Surrogate-model predictions

crystal; method; remark; work of separation W_sep [J m⁻²]
Re (0001) bonded to Mg-terminated MgB2 (0001) (aluminium diboride structure); ML-predicted r2SCAN+rVV10; this method has passed no lab check, and failed one on pairs that react; 3.24
CaO (100) with a Cu (100) overlayer; ML-predicted r2SCAN+rVV10; this method failed a lab check: work of separation; 0.82